Estimates for ideal, clean interfaces

| formula | theory | remark | W_sep [J/m^2] |
|---|---|---|---|
| tetragonal Zr3Si(110) on a trigonal tantalum hemicarbide (0001) substrate | ML-estimated r2SCAN+rVV10 | - | 4.47 |
| tetragonal chromium dioxide (101) on a cubic TiW(111) [bcc (111)] substrate | ML-estimated r2SCAN+rVV10 | - | 5.34 |
| P63/mmc Tb(10-10) on I4/mmm TiAl3(112) | ML-estimated r2SCAN+rVV10 | - | 2.52 |
| cubic VIr3(100) on a tetragonal magnesium fluoride (110) substrate | ML-estimated r2SCAN+rVV10 | this method failed a lab check: work of separation | 1.13 |
| orthorhombic calcium stannate (100) on a cubic potassium magnesium hydride (110) substrate | ML-estimated r2SCAN+rVV10 | - | 2.28 |
| P21/m ZrTe3(001) on P63/mmc Tc(0001) | ML-estimated r2SCAN+rVV10 | - | 1.84 |
| orthorhombic strontium carbonate (001) on an orthorhombic potassium sulfate (100) substrate | ML-estimated r2SCAN+rVV10 | - | 0.78 |
| hexagonal vanadium aluminum carbide (0001) on an orthorhombic chromium monoboride (010) substrate | ML-estimated r2SCAN+rVV10 | - | 5.99 |
| P63/mmc Dy(0001) on Cmcm TiSi2(010) | ML-estimated r2SCAN+rVV10 | - | 3.48 |
| rhombohedral antimony(01-15) on a rhombohedral zinc metagermanate (0001) substrate | ML-estimated r2SCAN+rVV10 | this method failed a lab check: work of separation | 0.39 |
| cubic Nb3Au(111) on a rhombohedral thallium bismuth sulfide (0001) substrate | ML-estimated r2SCAN+rVV10 | this method failed a lab check: work of separation | 1.86 |
| titanium disilicide (001) [Cmcm] on an orthorhombic AlInN2(010) [wurtzite (10-10)] substrate | ML-estimated r2SCAN+rVV10 | this method failed a lab check: work of separation | 2.06 |
| C2/m As2Te3(100) on P4mm BaTiO3(100) | ML-estimated r2SCAN+rVV10 | - | 0.31 |
| hafnium oxide (001) [Pbca] on a monoclinic HZO(001) [ferroelectric hafnia (100)] substrate | ML-estimated r2SCAN+rVV10 | - | 3.19 |
| rhombohedral KDyS2(10-14) on a cubic magnesium stannide (110) substrate | ML-estimated r2SCAN+rVV10 | - | 0.75 |
| cubic Pd3Sn(110) on a cubic aluminum(111) substrate | ML-estimated r2SCAN+rVV10 | - | 3.58 |
| hexagonal titanium(10-10) on a rhombohedral RbHoS2(10-14) substrate | ML-estimated r2SCAN+rVV10 | this method failed a lab check: work of separation | 1.69 |
| hexagonal Ru7B3(0001) on a hexagonal terbium(0001) substrate | ML-estimated r2SCAN+rVV10 | - | 4.89 |
| tetragonal Cr5B3(001) on a tetragonal Ga2AsP(001) [zincblende (100)] substrate | ML-estimated r2SCAN+rVV10 | this method failed a lab check: work of separation | 4.12 |
| tetragonal CuAu(101) on a tetragonal silver aluminum telluride (110) substrate | ML-estimated r2SCAN+rVV10 | this method failed a lab check: work of separation | 1.27 |
| cubic aluminum(110) on a hexagonal Ta3AlC2(0001) substrate | ML-estimated r2SCAN+rVV10 | - | 3.63 |
| P63/mmc Al5C3N(0001) on P-3m1 CaCd2As2(0001) | ML-estimated r2SCAN+rVV10 | - | 0.59 |
| rhombohedral iron borate (10-11) on an orthorhombic platinum dioxide (100) substrate | ML-estimated r2SCAN+rVV10 | - | 1.24 |
| cubic TbZn(111) on a tetragonal NbRu(110) substrate | ML-estimated r2SCAN+rVV10 | - | 3.45 |
| orthorhombic Ru4Si3(001) on a cubic niobium nitride (100) substrate | ML-estimated r2SCAN+rVV10 | - | 2.65 |
| monoclinic SrBi2O4(100) on a tetragonal copper indium telluride (110) substrate | ML-estimated r2SCAN+rVV10 | - | 0.39 |
| cubic LuMg(100) on an orthorhombic nickel germanide (001) substrate | ML-estimated r2SCAN+rVV10 | - | 3.23 |
| Fm-3m Rb2TeCl6(100) on P4/mmm K2PdCl4(001) | ML-estimated r2SCAN+rVV10 | - | 0.53 |
| cubic LiGa(110) on a cubic vanadium(100) substrate | ML-estimated r2SCAN+rVV10 | - | 2.47 |
| tetragonal Ti5Te4(100) on an orthorhombic magnesium dititanate (001) substrate | ML-estimated r2SCAN+rVV10 | this method failed a lab check: work of separation | 0.88 |
| tetragonal dimolybdenum nitride (001) on a tetragonal Sr2ZnN2(001) substrate | ML-estimated r2SCAN+rVV10 | this method failed a lab check: work of separation | 1.37 |
| hexagonal Hf5Si3(10-10) on a hexagonal ruthenium(10-11) substrate | ML-estimated r2SCAN+rVV10 | - | 5.4 |